These calculated values have been blurred a little, so none is exact

approximate r2SCAN predicts that interstitially diffusing Fe [0] in C (diamond-cubic, unpaired electrons: 2) has an energy barrier for diffusion (excluding formation) (in all three dimensions) of 1.05 eV.